{"compound": "Sr3YbCr4Cu3Ni", "space_group": "P1, #1", "method": "ML-r2SCAN meta-GGA", "E_coh per atom [eV atom⁻¹]": 3.19}